Estimates, from a fitted model

# ML-estimated volume per atom [Å³]; ML-estimated thermal conductivity k [W/(m K)]
(H3O)Cr(H5O2)F5·2H2O [Pc]: 8.77, 1.72
Li6Sn2O7: 9.92, 5.2
BaMgP4O12: 12.79, 2.19
RbGa13: 20.6, 24.3
Ba8Cu5.06Si7.46Ge24.57Ni8.19Sn0.6: 19.44, 14.3
Sr2Eu(SO3)3: 14.15, 2.22
Lu2Ga3Ni5Pd2: 14.74, 20.5
HfSnO3: 16.64, 5.8